{"formula": "Ba4Sr8Zr2Ti4Pt3O30", "sg": "Cmce", "xc": "ML-DFT-r2SCAN", "electronic permittivity": 5.17}
{"formula": "Ba2TcO3", "sg": "Immm, #71", "xc": "ML-DFT-r2SCAN", "shear modulus [GPa]": 47.5}